Task: estimate the ML-DFT (r2SCAN) result for YCo$_6$Si$_6$ in P6/mmm, no. 191.
Answer: shear modulus μ 130 GPa

Task: estimate the ML-r2SCAN+rVV10 with HSE06 band edges result for cubic AuZn (110) on tetragonal BaCu$_2$O$_2$ (001) (remark: this method failed a lab check).
Answer: n-type Schottky barrier 1.3 eV

Task: estimate the ML-r2SCAN+rVV10 result for orthorhombic YCuS$_2$ (100) covered by tetragonal ThCl$_4$ (001), lattice match 2 (remark: this method failed a lab check).
Answer: interfacial work of separation 0.5 J/m^2

Q: What does an ML model of the study of a defect (r2SCAN, against HSE06's band edges) give for Li in an interstitial position in Bi$_2$O$_2$(SO$_4$) in C2/c, no. 15 (remark: further charges may be stable)?
A: The defect formation energy E$_f$ (E$_F$ at midgap, most favorable chemical potentials) is 1.2 eV.

Q: What does ML-hybrid DFT (HSE06) give for Ta on Mo's site in Na3Ag3Mo2O6F6 in R-3 (remark: further charges may be stable)?
A: The (0/1-) thermodynamic transition level above the valence band edge is 0.8 eV.

Task: estimate the ML-r2SCAN, from the Fermi surface result for Ca$_{10}$Ga$_7$Cu$_4$Mo in R$\bar{3}$m, no. 166.
Answer: ⟨ω$_p$⟩ 2.3 eV

Q: What does ML-r2SCAN+rVV10 give for Sb$_2$SiO$_5$ in Cmc2$_1$, no. 36?
A: The ΔH$_f$ is -2.0 eV per atom.

Q: What does ML-DFT (r2SCAN) give for amorphous SiO$_2$/HfO$_2$ with a mixed-oxide dipole layer (50% Lu, 50% Mg) (remark: a learned potential made the glass; this method failed a lab check; the HfO2 is largely crystalline)?
A: The Vth change is -0.29 V.

Task: estimate the ML-r2SCAN+rVV10 result for Ba$_4$SrCa$_{10}$Sb$_4$As$_6$ in P1, no. 1.
Answer: m$_e$* 0.9 m0

Q: What does ML-DFT (r2SCAN) give for CdTa$_2$O$_6$ in Pmn2$_1$, no. 31?
A: The valence-band hole effective mass is 2.9 m0.

Q: What does ML-r2SCAN with HSE06 band edges give for MoSi$_2$ deposited on AlN (0001) (remark: this method failed a lab check)?
A: The n-type Schottky barrier is 2.8 eV.

Q: What does ML-DFT (r2SCAN) give for amorphous Hf83La10Y7 oxide (remark: a learned potential made the glass)?
A: The static dielectric constant is 20.

Task: estimate the ML-r2SCAN+rVV10 with HSE06 band edges result for P63mc PbI2(0001) on I23 Bi12GeO20(100).
Answer: valence band offset E$_v$(PbI$_2$) − E$_v$(Bi$_{12}$GeO$_{20}$) -0.2 eV

Task: estimate the ML-DD-RSH-CAM result for Al incorporated on the Li sublattice in Li$_7$TaO$_6$ in R3, no. 146 (remark: further charges may be stable).
Answer: (1+/0) thermodynamic transition level above the valence band edge 6.7 eV

Task: estimate the ML-r2SCAN+rVV10 with HSE06 band edges result for cubic Pt (111) on hexagonal AgAlO$_2$ (11$\bar{2}$0) (remark: this method failed a lab check).
Answer: n-type Schottky barrier 1.4 eV

Q: What does ML-r2SCAN+rVV10 give for the ThS$_3$(112) surface in Cmcm, no. 63?
A: The specific surface energy is 0.5 J/m^2.

Q: What does ML-DFT (r2SCAN) give for amorphous nickel-lanthanum (80 at.% Ni and 20 at.% La) (remark: a learned potential made the glass)?
A: The ΔE$_{form}$ is -0.1 eV per atom.

Q: What does ML-DFT (r2SCAN) give for amorphous Y60Al23Zr17 oxide (remark: a learned potential made the glass)?
A: The static dielectric constant is 17.

Task: estimate the ML-DFT (r2SCAN) result for amorphous Ti$_{0.69}$Zr$_{0.23}$Ga$_{0.08}$O$_{1.96}$ (remark: a learned potential made the glass).
Answer: static dielectric constant 27

Task: estimate the ML-HSE06 with spin–orbit coupling result for Si0.78125Ge0.21875/Si0.96875Ge0.03125 on Si0.875Sn0.125(110) (remark: this method failed a lab check).
Answer: valence band offset E$_v$(Si$_{0.78125}$Ge$_{0.21875}$) − E$_v$(Si$_{0.96875}$Ge$_{0.03125}$) 0.1 eV

Task: estimate the ML-DFT (r2SCAN) result for Pt2Te3 in P2.
Answer: electrical resistivity at 300 K 35 micro-ohm cm

Task: estimate the ML-DFT (r2SCAN) result for amorphous tantalum silicon yttrium oxynitride (Ta$_{0.47}$Si$_{0.4}$Y$_{0.13}$O$_{1.688}$N$_{0.321}$) (remark: a learned potential made the glass).
Answer: energy of formation per atom -2.7 eV per atom

Task: estimate the ML-hybrid DFT (HSE06) result for Ni incorporated on the S sublattice in Bi$_2$S$_3$ in Pnma, no. 62 (remark: further charges may be stable).
Answer: (1+/0) thermodynamic transition level above the valence band edge 1.4 eV

Q: What does ML-DFT (r2SCAN) give for the amorphous Al$_2$O$_3$/largely disordered Re$_3$Ca interface, interfacial oxygen 4.5 nm⁻² (remark: a learned potential made the glass)?
A: The unrelaxed interfacial separation energy per unit area is 2.9 J/m^2.